Estimates, from a fitted model

Table. ML-estimated phononic thermal conductivity [W/m·K].
ZrCu2Te3, 1.22
Eu5Al2Sb6, 1.15
Tl2GeSe3, 0.396
Cu5In2Sb6, 2.37
NaBiSO, 1.77
SrCu2Te2, 1.03
Tl2AuSbS4, 0.492
Eu3HfSb5, 1.21
FeBi2Te, 1.33
Bi6Ca5In2, 0.86
La0.8366Y0.0534Fe4Sb12.02, 1.44
Ba0.828Sr0.092Fe4Sb12.04, 1.85
K3SbS3, 0.78
ordered VTe0.5Se0.5, 7.8
SmGeSi2, 3.21
MgCuN, 7.9
ScFeSb6, 1.78
N0.0405S0.7695CoSb, 5.8
CoS0.05Sb2Te0.95, 2.56
CuIn0.41Al0.59Te2, 4.18
SmCd2Sb2, 1.86
Er2Ga, 3.41
GdTi2.4Pt13.56Al5.134Zn0.906, 2.14
Sr3Ta6Cd6N16, 3.97
Al3Pd, 3.52
Se0.69Te0.31 (P3_121), 1.52
Fe0.77Cr0.23Sb2, 2.23
Pr0.9Fe3.76Ru0.24Sb12, 1.21
MgZnCd2Se4, 4.62
PrCo1.513Rh0.267As2, 3.96
K0.89Ru4Sb3.606Ta8.414, 4.86
Ti2CuSe4, 3.27